Estimated by a model fitted to DFT

A pair made of aluminum replacing hafnium and the nitrogen interstitial in monoclinic HfO$_{2}$ was studied in estimated HSE06, where its binding energy for neutral pair from neutral constituents (isolated defects minus complex) equals 3.05 eV.
A pair made of carbon replacing gallium and the carbon interstitial in wurtzite GaN was studied in ML-HSE06 (remark: shallow levels aren't counted), where its donor ionization energy (+/0) equals 0.67 eV.
A pair made of hafnium replacing aluminum and lithium replacing aluminum in alpha-Al$_{2}$O$_{3}$ (R$\bar{3}$c) was studied in surrogate HSE06 (remark: shallow levels aren't counted), where its (-/2-) level relative to the valence band maximum equals 7.73 eV.
Within estimated HSE06, O on Si's site next to Ti on Si's site in 4H-SiC (P63mc) is found to have a binding energy for $\mathrm{O_{Si}}^{2+}$ + $\mathrm{Ti_{Si}}^{0}$ -> ($\mathrm{O_{Si}}$-$\mathrm{Ti_{Si}}$)$^{2+}$ (isolated defects minus complex) of 0.42 eV.
Within ML-estimated HSE06, Mg on Ge's site next to Mo on Ge's site in rutile GeO2 (P42/mnm) is found to have a binding energy for p-type limit, E$_{F}$ = E$_{v}$ (isolated defects minus complex) of 0.46 eV.
Within estimated HSE06, a pair made of calcium replacing indium and tantalum replacing zinc in InGaZnO$_{4}$ (P2/m) (alloy with ordered site occupancy) (remark: shallow levels aren't counted) is found to have a (2+/+) level relative to the valence band maximum of 2.68 eV.
Within surrogate HSE06, a pair made of copper replacing silicon and selenium replacing oxygen in low quartz (SiO$_{2}$) (remark: shallow levels aren't counted) is found to have a (+/0) level relative to the valence band maximum of 2.37 eV.
A pair made of lutetium replacing zirconium and the oxygen vacancy in baddeleyite (ZrO$_{2}$) was studied in estimated HSE06 (remark: shallow levels aren't counted), where its (+/0) level relative to the valence band maximum equals 3.91 eV.
A pair made of barium replacing titanium and silicon replacing titanium in tetragonal SrTiO$_{3}$ was studied in surrogate HSE06, where its binding energy for n-type limit, E$_{F}$ = E$_{c}$ (isolated defects minus complex) equals 0.25 eV.
Within surrogate HSE06, a pair made of silicon replacing sulfur and the manganese interstitial in molybdenite (MoS$_{2}$) (P6$_{3}$/mmc) (remark: shallow levels aren't counted) is found to have a (+/0) level relative to the valence band maximum of 0.78 eV.